# ML estimates for possibly hypothetical materials (not calculations)

ML-r2SCAN+rVV10 predicts that RbBiCuBr6 [P21/m] has a mean electron effective mass of 11.9 electron masses.

ML-r2SCAN+rVV10 gives H28C24N8O9 [P-1] a mean electron effective mass of 12.4 electron masses.

ML-r2SCAN predicts that K3InN2 [R-3c] has a mean electron effective mass of 0.29 electron masses.

ML-r2SCAN+rVV10 predicts that CsNaCeBr6 [P-31c] has a mean electron effective mass of 48 electron masses.

ML-r2SCAN+rVV10 gives Rb2NiCl4 [P4/mmm] a mean electron effective mass of 7.4 electron masses.

ML-r2SCAN+rVV10 predicts that Y4Bi2S9 [Pnma] has a mean electron effective mass of 0.83 electron masses.

ML-r2SCAN predicts that Ba6SnHgMo8O32 [P1] has a mean electron effective mass of 10.4 electron masses.

ML-r2SCAN predicts that Eu3MoO6(LaO3) [P212121] has a mean electron effective mass of 31 electron masses.

ML-r2SCAN+U predicts that Bi2Cu3O6 [R-3m] has a mean electron effective mass of 4.0 electron masses.

ML-r2SCAN+rVV10 predicts that ordered Hg0.5Cd0.5Te [Pmn21] has a mean electron effective mass of 0.051 electron masses.

ML-r2SCAN gives RbTl(SeO4)2 [Cmme] a mean electron effective mass of 0.60 electron masses.

ML-r2SCAN+rVV10 gives MgSnSiO5 [Pnma] a mean electron effective mass of 0.41 electron masses.

ML-r2SCAN+rVV10 gives Rb2In2P2O [I4/mmm] a mean electron effective mass of 0.236 electron masses.

ML-r2SCAN predicts that Hf6Fe3Cu3Cl3O20 [Cmcm] has a mean electron effective mass of 4.2 electron masses.

ML-r2SCAN+rVV10 predicts that P17H14N4OS [P21] has a mean electron effective mass of 5.8 electron masses.

ML-r2SCAN gives RaBi2O6 [P-31m] a mean electron effective mass of 0.41 electron masses.